Surrogate-model predictions

With estimated HSE06, we obtain for P on O moving with a neighbouring V_O [-1] in HfO2 (monoclinic) a migration barrier of 3.21 eV.